Predictions of a model fitted to DFT for possibly hypothetical materials

Cs2GeTe6 (space group P-3m1); ML-r2SCAN; hole mass 0.62 m_0
NaCsO (space group Cmce); ML-r²SCAN+rVV10; hole mass 5.6 m_0
Pb3CdZn2Mn3Cl18 (space group Cmc21); ML-r²SCAN+U+rVV10; hole mass 6.7 m_0
TaInBa2S6 (space group R-3m); ML-r2SCAN; hole mass 0.95 m_0